Neural-network predictions for known or invented materials (not simulated directly)

| formula | symmetry | case | method | remark | result |
|---|---|---|---|---|---|
| rhombohedral AlTe (aluminum monotelluride) | R3m | Br_Te | ML-r2SCAN+rVV10 with HSE06 band edges | further charges may be stable | acceptor ionization energy (−1/0) 1.13 eV |
| rutile RuO2(100)/orthorhombic Sr2Nb2O7(010) junction, fit 2 | - | - | ML-r2SCAN+rVV10 | this method failed a lab check | separation work 0.56 J m-2 |